Predictions of a model fitted to DFT for known or invented materials.

Si-Nb-Ge-Zn-O glass (cation ratio Si:Nb:Ge:Zn = 66:15:11:8)
functional: ML-r²SCAN+rVV10
remark: a learned potential made the glass
density: 2.8 g/cm³